# Neural-network predictions for materials that may not exist

ML-r²SCAN run on Sc₄AuGa₁₁ (110) surface (I4/mmm, no. 139) finished: work function = 4.15 eV
ML-r²SCAN run on FeNiP₆ (Pna2₁, no. 33) finished: formation energy = -0.34 eV per atom
ML-r²SCAN with HSE06 band edges run on Ag₄MgSi₂S₇ (Cc, no. 9), Ag vacancy (V_Ag), optimal growth conditions for forming the defect (remark: further charges may be stable) finished: formation energy with Fermi level in mid gap = -0.27 eV
ML-r²SCAN run on LiEuSb (Pnma, no. 62) finished: predicted band gap = 0.00 eV
ML-HSE06 run on Zr₂(CN₂)N₂ (R3, no. 146), C self-interstitial (Cᵢ) (remark: further charges may be stable) finished: transition level above valence band (+1/0) = 2.10 eV
ML-r²SCAN run on SrCeThCuN₄ (Amm2, no. 38) finished: formation energy = -1.22 eV per atom
ML-r²SCAN run on Sr₃CaCu₃Si₂Pd₃ (R3̄m, no. 166) finished: predicted band gap = 0.00 eV
ML-r²SCAN+rVV10 run on CuScS₂ (112̄0) [P3m1]/Bi₂TeO₆ (010) [Cmce] junction (remark: this method failed a lab check) finished: work of separation = 1.43 J/m²
ML-r²SCAN with HSE06 band edges run on Al₂AsP (R3m, no. 160), P vacancy (V_P), optimal growth conditions for forming the defect (remark: further charges may be stable) finished: formation energy with Fermi level in mid gap = 2.83 eV
ML-r²SCAN+rVV10 run on ZrO(NO₂)₂ (110) surface (P2₁/m, no. 11), from the bulk band edges finished: ionization potential = 7.28 eV
ML-r²SCAN+U and HSE06 run on CuMn₂(PO₄)₂ (P2₁/c, no. 14) finished: static dielectric constant = 7.3
ML-RPBE run on YPd (010) surface (Cmcm, no. 63) finished: adsorption energy of H by RPBE = -0.41 eV
ML-r²SCAN run on Ba₂CdMnO₄ (P31m, no. 157) finished: mean linear thermal expansion at 300 K = 9.4 ppm/K
ML-r²SCAN+U run on Cs4KLiCr2F12 (R-3m), Cs and K on each other's sites, charge: 0 finished: energy to exchange two nearby atoms = 1.01 eV
ML-r²SCAN with hybrid band edges run on Zr₀.₆Dy₀.₄O₁.₈ gate dielectric on GaN (remark: a learned potential made the glass; this method failed a lab check; 4f levels left out) finished: electron barrier = 1.44 eV
ML-r²SCAN+rVV10 run on Ba₄TeWSe₅O₅ (P1, no. 1) finished: mean electron effective mass = 1.44 electron masses
ML-r²SCAN+rVV10 run on Al(111) on NbO(110) (niobium monoxide structure) (remark: this method failed a lab check) finished: work of separation = 2.69 J/m²
ML-r²SCAN with HSE06 band edges run on HfGe/CdZnTe₂ (110) metal-semiconductor junction (remark: this method failed a lab check) finished: electron barrier = 0.48 eV
ML-r²SCAN run on Lu2CuAl (I-42m) finished: formation energy = -0.31 eV per atom
ML-r²SCAN with HSE06 band edges run on Zr₂Cu/AlN (0001̄) metal-semiconductor junction (remark: this method failed a lab check) finished: electron barrier = 1.18 eV
ML-r²SCAN+rVV10 run on CsRbAc₂Ge₂Se₈ (P1̄, no. 2) finished: hole mass = 1.60 m_e
ML-r²SCAN+rVV10 run on Nb₂O₅ (001) [C2/c]/PbTiO₃ (100) [Pm3̄m] junction (remark: this method failed a lab check) finished: work of separation = 1.32 J/m²
an ML model of a learned potential run on Si₀.₆₉Al₀.₃₁O₁.₈₄ glass finished: density = 2.32 g/cm³
ML-r²SCAN run on Mg₄Ni₃Rh (R3̄m, no. 166) finished: formation energy = -0.25 eV per atom